Machine-learning estimates, not calculations

Fm3̄m MgSe (100) covered by Pnma IrSi (011); surrogate r²SCAN+rVV10 (remark: this method failed a lab check: work of separation); work of separation per unit area 0.7 J/m2
Pm3̄m ScRh₃ (110) covered by P6₃/mmc Hf (0001); surrogate r²SCAN+rVV10; work of separation per unit area 5.86 J/m2
I4/m Hf₅Te₄ (100) covered by Pm3̄n Nb₃Au (100); surrogate r²SCAN+rVV10; work of separation per unit area 1.73 J/m2
Ga (010)/NbC (001); surrogate r²SCAN+rVV10 (remark: this method has passed no lab check, and failed one on pairs that react); interface separation energy 1.57 J/m2
P-6m2 MoP(0001) on P63/mmc TlInS2(0001); surrogate r²SCAN+rVV10 (remark: this method failed a lab check: work of separation); work of separation per unit area 1.06 J/m2
P63/mmc La(0001) on I41/amd Sn(101); surrogate r²SCAN+rVV10; work of separation per unit area 2.3 J/m2
P6/mmm LaGa₂ (101̄1) covered by Pm3̄n Mo₃Si (111); surrogate r²SCAN+rVV10; work of separation per unit area 2.9 J/m2
C2/m TiO (001) covered by P6̄m2 MoC (112̄0); surrogate r²SCAN+rVV10; work of separation per unit area 3.43 J/m2